Formula & Space group & System & Method & Remark & Result \\
\hline
β-(In$_{x}$Ga$_{1-x}$)$_{2}$O$_{3}$ (x = 0.125)/β-(Al$_{x}$Ga$_{1-x}$)$_{2}$O$_{3}$ (x = 0.75) on β-Al$_{0.75}$In$_{0.5}$Ga$_{0.75}$O$_{3}$(010) & - & - & an ML model of a dielectric-dependent hybrid+SOC & this method failed a lab check & hole barrier from the first layer into the second 0.10 eV \\
tungsten (W) & Pm$\bar{3}$n & single tellurium impurity atom & ML-r2SCAN & - & heat of solution from its element 3.04 eV \\
amorphous gallium tin tungsten aluminum oxide (Ga$_{0.69}$Sn$_{0.17}$W$_{0.09}$Al$_{0.05}$O$_{1.72}$) & - & - & ML-r2SCAN & a learned potential made the glass & static dielectric constant 11.9 \\
Se-doped Ru at 900 K & - & - & ML-r2SCAN & - & free energy of segregation to grain boundaries -1.18 eV \\
Y$_{2}$SbO$_{5}$ & P2$_{1}$/c & O/Y site exchange, charge: 0 & ML-r²SCAN+rVV10 & - & energy to exchange two nearby atoms 6.96 eV \\
β-AlIn0.25Ga0.75O3/β-Al0.75In0.5Ga0.75O3 on β-Ga2O3(001) & - & - & an ML model of a dielectric-dependent hybrid+SOC & this method failed a lab check & electron barrier from the first layer into the second -0.48 eV \\
interface between Bi (0001) and BeAl$_{2}$O$_{4}$ (101) & - & - & ML-r²SCAN+rVV10 with HSE06 band edges & - & electron barrier 4.97 eV \\
ordered Mg$_{0.75}$Hg$_{0.25}$F$_{2}$ & Pm$\bar{3}$m & - & ML-r2SCAN & - & hole mass 3.08 m_e \\